Approximate values from a learned model for real and hypothetical materials.

- monoclinic Sr3Cu4In7 (space group C2/m, No. 12): ML-r2SCAN plasmonic FOM (−Re ε/Im ε) at 633 nm 0.79
- tetragonal Ti3Rh4Sb4 (space group I-42m, No. 121): ML-r2SCAN shifted to the HSE06 gap index of refraction at 589 nm for light polarized perpendicular to the c-axis 5.77
- monoclinic Ho2Te (space group C2/m, No. 12): ML-r2SCAN+rVV10 E_coh with spin-orbit coupling 4.68 eV atom⁻¹
- rhombohedral CdGeO3 (0001) (space group R-3, No. 148), from the bulk band edges: ML-HSE06 E_vac − E_CBM 3.09 eV